Estimates, from a fitted model

Table. ML-estimated lowest direct gap [eV].
Al2NiS4 | 1.82
GeS0.3Se0.7 | 1.31
Fe0.01Ga1.99O3 (iron gallium oxide) | 4.84
BaSmLiS3 (barium samarium lithium sulfide) | 3.00
Eu3Au2Sn2Se8 | 1.70
Ge0.6Sn0.4S | 1.45
ScN0.8As0.2 | 1.47
Pb0.2Sr0.8Ti0.995Mn0.005O3 | 3.53
Ge0.5Sn0.5S | 1.46
CoAs0.25Sb1.75O6 | 2.26